Estimated by a model fitted to DFT

## C (space group Fd3̄m, #227), diffusion of C-site As via C vacancies, diamond-cubic, q=0
ML-estimated r²SCAN results
migration barrier: 8.46 eV

## ZrO2 (space group P42/nmc), Zn migration by the interstitial mechanism, tetragonal, charge 0
surrogate r²SCAN results
migration barrier: 1.44 eV

## Ga₂O₃ (space group C2/m, #12), diffusion of interstitial Cr, β-phase, q=+4
surrogate HSE results
migration barrier: 1.28 eV

## SrTiO₃ (space group I4/mcm, #140), diffusion of interstitial Ni, tetragonal, q=+1
surrogate HSE results
migration barrier: 1.63 eV

## BeO (space group P6₃mc, #186), diffusion of interstitial Ba, wurtzite, q=+2
ML-r²SCAN results
migration barrier: 1.99 eV

## Sc₂O₃ (space group Ia3̄, #206), diffusion of interstitial Cu, bixbyite, q=+1
ML-HSE results
migration barrier: 0.85 eV

## GaAs (space group F4̄3m, #216), diffusion of Ga-site Ta via Ga vacancies, zinc-blende, q=-2
surrogate r²SCAN results
migration barrier: 2.06 eV

## Al₂O₃ (space group C2/m, #12), diffusion of O-site As via O vacancies, θ-phase, q=-1
ML-estimated r²SCAN results
migration barrier: 4.12 eV

## SiC (space group F-43m), Sn migration by the interstitial mechanism, 3C, charge +1
ML-predicted r²SCAN results
migration barrier: 3.18 eV

## TiO₂ (space group I4₁/amd, #141), diffusion of interstitial W, anatase, q=+2
ML-r²SCAN results
migration barrier: 1.82 eV

## Au (space group Fm3̄m, #225), diffusion of Au-site As via Au vacancies, fcc
estimated r²SCAN results
migration barrier: 0.31 eV

## ZnTe (space group F4̄3m, #216), diffusion of interstitial Sb, zinc-blende, q=0
estimated r²SCAN results
migration barrier: 0.48 eV

## SiO2 (space group P3221), Be migration by the interstitial mechanism, α-quartz, charge 0
ML-predicted r²SCAN results
migration barrier: 1.32 eV

## MoS₂ (space group P6₃/mmc, #194), diffusion of interstitial Ga, bulk 2H, q=+3
ML-estimated r²SCAN results
migration barrier: 1.12 eV

## LiTaO3 (space group R3c), Au migration by the interstitial mechanism, rhombohedral, charge +1
ML-estimated r²SCAN results
migration barrier: 1.11 eV

## NiSi (space group Pnma, #62), diffusion of Si-site O via Si vacancies, orthorhombic
ML-r²SCAN results
migration barrier: 1.45 eV